Estimated by a model fitted to DFT

## calcium molybdate (001)/strontium manganite (100) interface
estimated r²SCAN+rVV10 results
interfacial work of separation: 1.73 J/m2

## SrHg (100)/ilmenite-type calcium stannate (0001) interface
estimated r²SCAN+rVV10 results
remark: this method failed a lab check: work of separation
interfacial work of separation: 1.41 J/m2